# Learned estimates of DFT results (not calculations)

When Fe4TaZn5 in P4/mmm is calculated with ML-DFT (r2SCAN), the universal anisotropy index A^U is 2.9.
We ran ML-DFT (r2SCAN) on Ru2BrF5 in Pmmn and found that its mean-field estimate of the ordering temperature is 74 K.
We ran ML-r2SCAN+U on Fe4Te3SO12 in P1 and found that its valence band DOS mass is 13 m0.
When Mn7BPdBr14 in R3 (at 300 K) is calculated with ML-DFT (r2SCAN), the lattice thermal conductivity including grain-boundary scattering (100 nm grains) is 0.6 W m-1 K-1.